Approximate values: calculated results with some random noise added.

Approximate r2SCAN meta-GGA | substitutional C on the As site at the In0.5Al0.5As/In0.5Ga0.5As(001) interface (at a coverage of 0.72 × 10¹⁴ atoms cm⁻²) | E_seg (relative to bulk In0.5Ga0.5As) | -0.19 eV
We consider a substitutional Mn impurity (Ga or In site) at the In0.25Ga0.75N/GaN(0001) interface (at a coverage of 2.85 × 10¹⁴ atoms cm⁻²) (remark: a nearly equal site gives another shift), for which the approximate r2SCAN meta-GGA E_seg (relative to bulk GaN) is about -0.15 eV.
The approximate r2SCAN meta-GGA number for the segregation energy from bulk Si of boron occupying Ge or Si lattice sites at the interface of germanium on (110)-oriented silicon (at a coverage of 1.59 × 10¹⁴ atoms cm⁻²) is -0.43 eV.
Question: For a substitutional N impurity (As or P site) at the In0.5Ga0.5P/GaAs(001) interface (at a coverage of 1.56 × 10¹⁴ atoms cm⁻²), what is the E_seg (relative to bulk GaAs) in approximate HSE06 hybrid DFT? Answer: -0.2 eV.
Going by approximate HSE06 hybrid DFT, the E_seg (relative to bulk InP) for a substitutional Sb impurity (As or P site) at the In0.5Ga0.5As/InP(001) interface (at a coverage of 1.43 × 10¹⁴ atoms cm⁻²) should be about -0.08 eV.
[approximate HSE06 hybrid DFT] The E_seg (relative to bulk Si0.5Ge0.5) for substitutional Tl on Ge or Si sites at the Si0.5Ge0.5/Si(001) interface (at a coverage of 1.69 × 10¹⁴ atoms cm⁻²) (remark: the alloy is an ordered stand-in) is about -0.03 eV.
